Output of a DFT surrogate for real and hypothetical materials.

ML-r²SCAN run on La6YRh4 in P1 finished: resistivity–mean free path product along the worst axis = 39 ×10⁻¹⁶ Ω m²
ML-r²SCAN run on Al4ZnSn3 in P4/mmm finished: resistivity–mean free path product along the worst axis = 9 ×10⁻¹⁶ Ω m²